# Learned estimates of DFT results for possibly hypothetical materials (not simulated directly)

We ran ML-DFT-r2SCAN on Mn₆PbBa₇O₂₀ (Cm, monoclinic) and found that its bulk modulus B_0 is 98 GPa.
When ordered RbNaPSe₃ (C2/m, monoclinic) is calculated with ML-r2SCAN+rVV10, the bulk modulus B_0 is 18 GPa.
We ran ML-DFT-r2SCAN on Ba2SnGe2 (Cmmm) and found that its bulk modulus B_0 is 37 GPa.
We ran ML-r2SCAN+rVV10 on C₁₀H₁₃ClN₂O₄S (C2/m, monoclinic) and found that its bulk modulus B_0 is 14 GPa.
When La₂Sn₄P₄Ir₃Pd₂Rh₃ (P1, triclinic) is calculated with ML-DFT-r2SCAN, the bulk modulus B_0 is 143 GPa.
We ran ML-DFT-r2SCAN on Pt₇CaSr₂B₂ (R3̄m, rhombohedral) and found that its bulk modulus B_0 is 147 GPa.
When Ba2ZnB2S6 (C2/m) is calculated with ML-DFT-r2SCAN, the bulk modulus B_0 is 39 GPa.
When AlBe₆Mn₈LiS₁₆ (P1, triclinic) is calculated with ML-r2SCAN+rVV10, the bulk modulus B_0 is 71 GPa.